Estimates for ideal, clean interfaces

We ran surrogate r²SCAN+rVV10 on a Hf5Si3(0001) (P6_3/mcm)/In(101) (I4/mmm) stack and found that its work of separation is 2.5 J/m².

When a TiN(100) (Fm-3m)/HfW2(110) (Fd-3m) stack is calculated with surrogate r²SCAN+rVV10, the work of separation is 3.2 J/m².

When a Ru(0001) (P6_3/mmc)/HoMg(110) (Pm-3m) stack is calculated with surrogate r²SCAN+rVV10, the work of separation is 3.6 J/m².

When P42/mnm RuO2(110) on P4/nmm LaSF(001) is calculated with surrogate r²SCAN+rVV10 (remark: this method failed a lab check: work of separation), the work of separation is 1.1 J/m².

When an Au(100) (Fm-3m)/Co2MnSn(100) (Fm-3m) stack is calculated with surrogate r²SCAN+rVV10, the work of separation is 3.8 J/m².

When a WN(0001) (P-6m2)/Nb3Te(100) (Pm-3n) stack is calculated with surrogate r²SCAN+rVV10, the work of separation is 4.5 J/m².

When a ThOTe(001) (P4/nmm)/As2Te3(100) (C2/m) stack is calculated with surrogate r²SCAN+rVV10, the work of separation is 0.2 J/m².

We ran surrogate r²SCAN+rVV10 on Nb(110) deposited on TiAl-terminated antiperovskite-structured Ti3AlC(001) (remark: this method has passed no lab check, and failed one on pairs that react) and found that its work of separation is 3.4 J/m².

When Im-3m Mo(100) on Fm-3m LaSe(100) is calculated with surrogate r²SCAN+rVV10, the work of separation is 2.2 J/m².

When a LiAlSi(100) (F-43m)/MgAl2O4(100) (Fd-3m) stack is calculated with surrogate r²SCAN+rVV10, the work of separation is 2.1 J/m².

We ran surrogate r²SCAN+rVV10 on a ScSi(111) (Cmcm)/Mg3NF3(100) (Pm-3m) stack (remark: this method failed a lab check: work of separation) and found that its work of separation is 0.9 J/m².

We ran surrogate r²SCAN+rVV10 on Pm-3m CsHgF3(100) on Fm-3m Li3Sb(100) and found that its work of separation is 2.9 J/m².

When a Co2Al9(001) (P2_1/c)/NaRhO2(10-14) (R-3m) stack is calculated with surrogate r²SCAN+rVV10 (remark: this method failed a lab check: work of separation), the work of separation is 3.3 J/m².

We ran surrogate r²SCAN+rVV10 on Fd-3m LuIr2(110) on Pnma NdRhO3(100) (remark: this method failed a lab check: work of separation) and found that its work of separation is 4 J/m².

When a Fe2B(101) (I4/mcm)/Rb2Se3(110) (Cmc2_1) stack is calculated with surrogate r²SCAN+rVV10 (remark: this method failed a lab check: work of separation), the work of separation is 1 J/m².

We ran surrogate r²SCAN+rVV10 on a WB(001) (I4_1/amd)/BaCu2S2(001) (Pnma) stack (remark: this method failed a lab check: work of separation) and found that its work of separation is 1.9 J/m².